Approximate values: calculated results with some random noise added.

As for Va_{Ag}-mediated Pd_{Ag} diffusion in fcc silver (Fm-3m, no. 225), the E_f^vac with approximate r2SCAN comes out at about 0.5 eV.
Modelling Va_{Ag}-mediated Mo_{Ag} diffusion in fcc silver (Fm-3m, no. 225) with approximate r2SCAN, one finds that the E_f^vac is about 0.54 eV.
For the E_f^vac of Va_{Ru}-mediated Pt_{Ru} diffusion in hcp ruthenium (P63/mmc, no. 194), approximate r2SCAN yields about 3.3 eV.
Property: E_f^vac; system: Va_{Au}-mediated Ag_{Au} diffusion in fcc gold (Fm-3m, no. 225); approximate r2SCAN value: about 0.34 eV.
The approximate r2SCAN data give the E_f^vac for Va_{W}-mediated Co_{W} diffusion in bcc tungsten (Im-3m, no. 229) as 4.2 eV.
When Cr migration by the vacancy mechanism in Ag (Fm-3m, fcc, on Ag's site, paired with a vacancy of Ag) is treated with approximate r2SCAN, the E_f^vac is about 0.81 eV.
Within approximate r2SCAN, the E_f^vac for Va_{Ag}-mediated Au_{Ag} diffusion in fcc silver (Fm-3m, no. 225) comes to 0.9 eV.
Estimated E_f^vac for Va_{Al}-mediated Ag_{Al} diffusion in fcc aluminum (Fm-3m, no. 225) (approximate r2SCAN): about 1.0 eV.
The short answer is that the approximate r2SCAN E_f^vac for Va_{Ru}-mediated Ti_{Ru} diffusion in hcp ruthenium (P63/mmc, no. 194) is 2.6 eV.
Note that the approximate r2SCAN E_f^vac for Va_{Rh}-mediated Mo_{Rh} diffusion in fcc rhodium metal (Fm-3m, no. 225) is 1.5 eV.
For the E_f^vac of Va_{Ag}-mediated Ga_{Ag} diffusion in fcc silver (Fm-3m, no. 225), approximate r2SCAN yields about 0.4 eV.
In the approximate r2SCAN description of Va_{Ta}-mediated Re_{Ta} diffusion in bcc tantalum (Im-3m, no. 229), the E_f^vac is about 2.58 eV.
The approximate r2SCAN number for the E_f^vac of Va_{Pt}-mediated Co_{Pt} diffusion in fcc platinum (Fm-3m, no. 225) (remark: In r2SCAN the guest polarises the host, so that the supercell has 24 Bohr magnetons at the lowest form, and 20 at the saddle; The program warned of saddle_point at the lowest form or on the highest hop, so an electronic state may not be the lowest) is 0.13 eV.
If you need the E_f^vac for Va_{Ta}-mediated Si_{Ta} diffusion in bcc tantalum (Im-3m, no. 229), approximate r2SCAN gives about 3.03 eV.
